Estimates, from a fitted model

For each compound: ML-estimated band gap [electronvolts]; ML-estimated Debye temperature [K]; ML-estimated volume per atom [Å³]
Cu2W0.25Pd0.75Se4, 0.76 190 22
Cu2CdGeS3.4Se0.6, 1.88 280 20
BaS0.96Se0.04, 3.69 240 33
Zn0.97Co0.03O, 3.34 420 12.0
Sc0.06I0.94, 1.39 98 45
SrMgAsF (P4/nmm, no. 129), 1.99 360 21
Y6Bi4PdS4O21, 2.03 330 14.7
SrSm2PtO5, 2.87 350 14.1
Fe2MoH12Cl4O9, 2.43 300 11.8
K2PtN2, 1.11 240 20
K2PtBr5.58I0.42, 1.66 130 32
Na2Cd3Si2S8, 3.21 250 23
LaCa2H7Pd, 1.41 390 12.2
BaCu2Ge0.1Sn0.9Se4, 1.61 220 26
Cd0.2Mn0.8Bi2Se4 (I-42m, no. 121), 0.54 170 27
Ca2Ge7S16, 2.96 270 23
(NH4)2NaGaF6, 7.97 410 8.5
AlP(TeO4)2, 4.66 370 13.1
In11.89Pb14.11S38, 1.39 210 24
Y2BeTiO5.7S0.3, 2.88 550 11.6
LaOBr0.85I0.15, 5.15 240 22
ZnGa2TeO3, 2.71 320 17.2
ordered Cs0.5K0.5TbS2, 3.62 260 28
LiIn0.54Ga0.46Te2, 1.81 180 31
Pb0.89Sr0.11S, 0.98 200 26
Ca6PtO7.92S0.08, 2.78 480 13.5
BaCu2AlSe4, 2.34 240 24
K1.9Cs0.1ZrI6O18, 4.07 230 16.4
LiRb0.3Cu2.7TiSe4, 1.65 220 22
Rb2La2Sb2Se9, 1.53 170 31
V2In3BiPb6O20, 2.54 260 14.8
Sr0.2Pb0.8Se, 0.69 180 29